Machine-learning estimates, not calculations

TaN(11-20) [P-6m2]/SiO2(101) [P4_12_12] interface
functional: estimated r2SCAN+rVV10
remark: this method failed a lab check: work of separation
work of separation per unit area: 2.68 J m⁻²

rock-salt KI(100)/spinel ZnAl2S4(100) interface
functional: estimated r2SCAN+rVV10
work of separation per unit area: 0.28 J m⁻²